ML-r²SCAN+rVV10 gives Li₃H₂₇C₁₃N₂O₁₅ in Pna2₁ a mh of 14.1 m0.
ML-r2SCAN meta-GGA predicts that Ba₅Ta₂O₁₀ in P1 has a mh of 12.8 m0.
ML-r²SCAN, averaged at 300 K, over all directions predicts that Cu₂CdTiS₄ in Pc has an average effective mass of holes of 2.04 m0.
ML-r²SCAN+U gives Na₁₂Co₄O(CO₃)₈Cl₃ in P-1 a mh of 14.6 m0.
ML-r2SCAN meta-GGA predicts that Zn16ZrTi7O32 in C2/m has a mh of 2.47 m0.
ML-r2SCAN meta-GGA predicts that K₄BaP₆O₁₈ in P31c has a mh of 18.4 m0.
ML-r2SCAN meta-GGA predicts that Sc₂NiHfS₆ in R3 has a mh of 1.51 m0.
ML-r2SCAN meta-GGA gives Ag₈SF₆ in R-3 a mh of 2.33 m0.
ML-r²SCAN+rVV10 gives Li₄Sn₃Ge₃Br₁₆ in Cm a mh of 0.65 m0.
ML-r²SCAN+U+rVV10 predicts that MnTlSnCl₄F₂ in C2 has a mh of 2.08 m0.
ML-r2SCAN meta-GGA gives ZrSnN₂ in R3m a mh of 0.47 m0.
ML-r²SCAN+rVV10 predicts that CdSi₂₀As₂ in P-3m1 has a mh of 0.42 m0.
ML-r2SCAN meta-GGA predicts that Tl₃MoF₆ in I4/m has a mh of 11.9 m0.
ML-r2SCAN meta-GGA predicts that Li₄La₃BiSe₈ in R-3m has a mh of 0.90 m0.
ML-r²SCAN+U gives Zn₆NiO₈ in Fm-3m a mh of 1.53 m0.
ML-r²SCAN+rVV10 predicts that ReMo₃Se₄S₄ in P-6m2 has a mh of 1.11 m0.
ML-r²SCAN+rVV10 predicts that Rb₂TiSeS₂ in Cmcm has a mh of 0.79 m0.
ML-r²SCAN+rVV10 predicts that Cs₅TlCl₆ in C2/m has a mh of 9.4 m0.
ML-r²SCAN+rVV10 gives Pb2SiS4 in P21/c a mh of 1.53 m0.
ML-r2SCAN meta-GGA predicts that La₂NbO₅ in I4/m has a mh of 4.7 m0.
ML-r2SCAN meta-GGA predicts that Ca₃GeO₅ in P4/ncc has a mh of 2.77 m0.
ML-HSE06 with spin-orbit coupling where it matters, averaged at 300 K, over all directions predicts that RbCo₂Se₂ in I4/mmm has a HSE06 mean hole effective mass mh* of 1.10 m0.
ML-r²SCAN+rVV10 gives Cs₂NpAuCl₅ in Cmcm a mh of 3.8 m0.
ML-r²SCAN+U gives MgMnSn₂O₆ in Pmma a mh of 7.3 m0.
ML-r2SCAN meta-GGA predicts that NaV₃Se₃ in P6₃/m has a mh of 3.7 m0.
ML-r2SCAN meta-GGA gives KZnV₃O₉ in P1 a mh of 8.3 m0.
ML-r2SCAN meta-GGA predicts that BaLi₄Ca₃Se₃SF₄ in P2/c has a mh of 1.07 m0.
ML-r²SCAN+rVV10 gives Rb₃MgCl₅ in Amm2 a mh of 5.0 m0.
ML-HSE06 with spin-orbit coupling where it matters, averaged at 300 K, over all directions predicts that InTe₃MoPt₃₁S₃₂ in Cmcm has a HSE06 mean hole effective mass mh* of 1.35 m0.
ML-r²SCAN+U+rVV10 gives Ag₂MgCoF₆ in P2₁/c a mh of 14.9 m0.
ML-r²SCAN+rVV10 gives K₃RuCl₇ in Cm a mh of 8.8 m0.
ML-r²SCAN+U predicts that Sr2TiTaS6 in P-1 has a mh of 2.31 m0.